1. triclinic Al2Mg5Pd2 [No. 1]: ML-r2SCAN meta-GGA heat of formation -0.39 eV/atom